Neural-network predictions for known or invented materials (not first-principles results)

ML-r2SCAN meta-GGA run on TlMnP3S6 (space group P31c, No. 159), at 300 K finished: κL (isotopically pure) = 0.72 W/m·K
ML-r2SCAN meta-GGA run on Hf4TiAg4S14 (space group P-1, No. 2), at 300 K finished: κL (isotopically pure) = 1.14 W/m·K
ML-r²SCAN+rVV10 run on Cu2BeGeO4 (space group I-4, No. 82), at 300 K finished: κL (isotopically pure) = 3.02 W/m·K
ML-r²SCAN+rVV10 run on Ca3Zr2O7 (space group Cmcm, No. 63) finished: κL (avg., isotopically pure, 300 K, r2SCAN-BTE) = 3.7 W/m·K